Surrogate-model predictions

At the ML-estimated HSE level, vanadium in an interstitial position neighboring F in an interstitial position in Si-I shows a binding energy E_b for neutral pair from neutral constituents (energy released on pairing) of 1.82 eV.

According to ML-HSE06, the Fe_Hf-Ta_Hf pair in monoclinic HfO2 has a binding energy (positive if they attract) (Fe_Hf(-2) + Ta_Hf(-1) → Fe_Hf–Ta_Hf(-3)) of -0.25 eV.

According to ML-HSE06, H at an interstitial site next to Ca substituting for Si in 4H-SiC has a binding energy for Ca_Si(-2) + H_i(+1) → Ca_Si–H_i(-1) of 2.6 eV.

According to ML-HSE06, Sb substituting for Ga immediately neighbouring a single Mn atom replacing Ga in wurtzite GaN in P63mc has a charge-neutral pair binding energy of 2.56 eV.